Machine-learning estimates, not calculations

According to ML-estimated HSE06, Be on Si's site next to F on O's site in α-quartz SiO2 (remark: shallow levels aren't counted) has a ε(+1/0) referenced to the valence band edge of 0.77 eV.
According to surrogate HSE06, substitutional Li on the Y site in the first coordination shell of N substituting for O in cubic Y2O3 [Ia-3] has a complex binding energy, Li_Y(-1) + N_O(+2) → Li_Y–N_O(+1) of 3.41 eV.
At the surrogate HSE06 level, a complex of the S_Si substitutional defect and Pt at a site normally held by Si at nearest-neighbour separation in 4H-SiC shows a binding energy of the -1 complex of 1.51 eV.
According to estimated HSE06, a F atom at an interstitial site next to interstitial N in wurtzite GaN has an energy lowering upon pairing, F_i(+1) + N_i(+1) → F_i–N_i(+2) of 1.69 eV.
According to ML-predicted HSE06, an extra Cl atom between lattice sites and F at an interstitial site side by side in diamond (C) (remark: shallow levels aren't counted) has a transition level below conduction band (0/-1) of 1.16 eV.
At the ML-predicted HSE06 level, the I_As-Na_Ga pair in CuAu-I ordered InGaAs2 [P-4m2] (an ordered alloy) shows an energy gain upon I_As(+2) + Na_Ga(-2) → I_As–Na_Ga(0) of 1.52 eV.
According to ML-estimated HSE06, As on Se's site next to O on Se's site in zinc-blende ZnSe has a binding energy, neutral complex from neutral partners of 0.16 eV.
According to ML-predicted r2SCAN, Cr migration by the interstitial mechanism in Al2O3 [R-3c] (corundum, charge 0) has a rate-limiting migration barrier of 3 eV.